Surrogate-model predictions

ML-predicted r²SCAN+rVV10 run on Fm-3m Cu(111)/Pm-3m Fe4N(110) interface finished: work of separation = 3.19 J/m²
ML-predicted r²SCAN+rVV10 run on Pnnm Zr2Se(010)/I4_1/amd LuVO4(100) interface (remark: this method failed a lab check: work of separation) finished: work of separation = 1.93 J/m²
ML-predicted r²SCAN+rVV10 run on P6_422 TaSi2(10-11)/Fm-3m Rh2P(111) interface finished: work of separation = 3.15 J/m²
ML-predicted r²SCAN+rVV10 run on Im-3m Na(100)/R-3m PtCoO2(01-12) interface finished: work of separation = 1.38 J/m²
ML-predicted r²SCAN+rVV10 run on Pnma NiSi(001) on Im-3m Li(111) finished: work of separation = 2.48 J/m²
ML-predicted r²SCAN+rVV10 run on Fm-3m Cu(111)/Pm-3m SrTl(111) interface finished: work of separation = 1.92 J/m²
ML-predicted r²SCAN+rVV10 run on P6_3/mmc Ru(10-11)/Fm-3m Rb2S(111) interface (remark: this method failed a lab check: work of separation) finished: work of separation = 0.99 J/m²
ML-predicted r²SCAN+rVV10 run on P-3m1 Ni2In3(0001)/Fm-3m KF(100) interface (remark: this method failed a lab check: work of separation) finished: work of separation = 0.4 J/m²